These calculated values have been blurred a little, so none is exact

{"formula": "polar orthorhombic HfO2", "case": "one C atom in place of a host O atom with the Ti-on-Hf substitution as its nearest neighbour", "xc": "approximate HSE06", "-3/-4 charge-state transition energy above the VBM [eV]": 5.98}